{"compound": "amorphous TeO₂–Al₂O₃–Ta₂O₅ (87.6 mol% TeO₂, 10.7 mol% Al₂O₃, 1.7 mol% Ta₂O₅)", "method": "ML-r2SCAN+rVV10", "remark": "a learned potential made the glass", "per-atom formation energy [eV atom⁻¹]": -1.49}
{"compound": "amorphous GeO₂–Ga₂O₃–SnO₂ (55.5 mol% GeO₂, 15.6 mol% Ga₂O₃, 28.9 mol% SnO₂)", "method": "ML-r2SCAN+rVV10", "remark": "a learned potential made the glass", "per-atom formation energy [eV atom⁻¹]": -1.76}
{"compound": "amorphous Mg₄₉P₅₁ (at.%)", "method": "ML-r2SCAN", "remark": "a learned potential made the glass", "per-atom formation energy [eV atom⁻¹]": -0.54}
{"compound": "amorphous Al₂O₃–MgO–SiO₂ (57.5 mol% Al₂O₃, 33.1 mol% MgO, 9.4 mol% SiO₂)", "method": "ML-r2SCAN+rVV10", "remark": "a learned potential made the glass", "per-atom formation energy [eV atom⁻¹]": -3.16}